| Compound | Space group | Case | Theory | Remark | Result |
|---|---|---|---|---|---|
| RuAl(110) on thortveitite-type Sc2Si2O7(111) | - | - | ML-r2SCAN+rVV10 | this method failed a lab check | interfacial cleavage energy 1.1 J m-2 |
| La4AuI5 | C2/m | - | ML-r2SCAN+rVV10 | - | formation energy per atom -1.4 eV atom⁻¹ |
| Y2Ag2Si3 | Cmcm | - | ML-DFT (r2SCAN) | - | shear modulus 62 GPa |
| Ga3Ni | P63/mmc | - | ML-DFT (r2SCAN) | - | αV/3 at 300 K 18 ppm/°C |
| Be2BCN | Pmmn | (011)-oriented surface, from the bulk band edges | ML-DFT (r2SCAN) | - | ionisation energy 4.5 eV |
| La2Mg3AgGe4 | P-4m2 | interchange of one Ag atom and one Ge atom, charge: 0 | ML-DFT (r2SCAN) | - | antisite pair formation energy (nearby sites) 0.1 eV |
| Mg3SSe2 | Cc | point defect Rh_Mg | ML-r2SCAN+rVV10 with HSE06 band edges | further charges may be stable | acceptor level (0/-1) above Ev 2.6 eV |
| amorphous Ti55Sr18Hf18Ta9 oxide | - | - | ML-r2SCAN with HSE06's shift | a learned potential made the glass; this method failed a lab check | predicted Tauc gap energy ET 4.3 eV |
| KBaYSi2O7 | P21/c | point defect V_Y | ML-r2SCAN with HSE06 band edges | further charges may be stable | acceptor level (0/-1) above Ev 1.4 eV |
| a-Ge5Sb41Se54 (at.%) | - | - | ML-r2SCAN+rVV10 | a learned potential made the glass | density ρ 5.2 g/cc |
| Al0.0625Ga0.9375As0.5P0.375Sb0.125/In0.75Al0.25As0.3125P0.6875 heterojunction on a (001) GaAs substrate | - | - | ML-HSE06 with spin–orbit coupling | this method failed a lab check | conduction band offset of In0.75Al0.25As0.3125P0.6875 with respect to Al0.0625Ga0.9375As0.5P0.375Sb0.125 -0.2 eV |
| CuPSe | Cm | - | ML-hybrid DFT (HSE06) | - | predicted band-gap energy 0.0 eV |
| a-Si9Sb12S79 (at.%) | - | - | an ML model of a learned potential | - | density ρ 2.5 g/cc |
| a-Ge16Sb27Te47Se10 (at.%) | - | - | ML-r2SCAN+rVV10 | a learned potential made the glass | formation energy per atom (E_form) 0.0 eV atom⁻¹ |
| InAs0.75P0.25/AlSb on GaSb(110) | - | - | ML-HSE06 with spin–orbit coupling | this method failed a lab check | valence band offset of InAs0.75P0.25 with respect to AlSb -0.3 eV |
| amorphous Ni68Ge32 oxide | - | - | ML-DFT (r2SCAN) | a learned potential made the glass | static dielectric constant ε0 11 |
| In0.8125Ga0.1875As/In0.25Al0.75As0.8125Sb0.1875 on In0.75Al0.25As(001) | - | - | ML-HSE06 with spin–orbit coupling | this method failed a lab check | conduction band offset of In0.25Al0.75As0.8125Sb0.1875 with respect to In0.8125Ga0.1875As 1.0 eV |
| Mg6Se5S | C2/m | F on Se's site | ML-r2SCAN with HSE06 band edges | further charges may be stable | donor level (+1/0) above Ev 2.8 eV |
| Nb2Pd3Se8 | Pbam | point defect As_Se | ML-hybrid DFT (HSE06) | further charges may be stable | acceptor level (0/-1) above Ev 0.4 eV |
| NaCaNi2(HPO4)2(PO4) | C2/c | at 300 K | ML-r2SCAN+U | - | lattice thermal conductivity κl in the absence of isotopic disorder 2.6 W/(m K) |
| a-Ta14As29Sb23Te34 (at.%) | - | - | ML-hybrid DFT (HSE06) | a learned potential made the glass | predicted band gap excluding tail states 1.5 eV |
| SbMgSe3 | C2/c | - | ML-GW (G0W0@r2SCAN) | - | predicted band-gap energy 1.4 eV |
| a-TiO2–Ta2O5–Al2O3–ZrO2 (80.2 mol% TiO2, 6.8 mol% Ta2O5, 6.2 mol% Al2O3, 6.8 mol% ZrO2) | - | - | ML-DFT (r2SCAN) | a learned potential made the glass | static dielectric constant ε0 26 |
| ScRh in contact with AlGaN2(000-1) | - | - | ML-r2SCAN with HSE06 band edges | this method failed a lab check | electron injection barrier 1.7 eV |